Surrogate-model predictions

According to ML-predicted r2SCAN+rVV10, a film of P212121 ZnO2H2(001) on Pm-3m CsPbF3(110) has a work per unit area to separate the interface into two free surfaces of 0.6 J/m^2. At the ML-predicted r2SCAN+rVV10 level, a film of P63/mmc TaS2(0001) on Pbca PdS2(001) (remark: this method failed a lab check: work of separation) shows a work per unit area to separate the interface into two free surfaces of 0.4 J/m^2. According to ML-predicted r2SCAN+rVV10, a film of P6222 TaGe2(10-10) on Pmmn RuB2(110) has a work per unit area to separate the interface into two free surfaces of 3.1 J/m^2. According to ML-predicted r2SCAN+rVV10, Pm-3m TiTc(110) on Fm-3m Cu(110) has a work per unit area to separate the interface into two free surfaces of 3.9 J/m^2.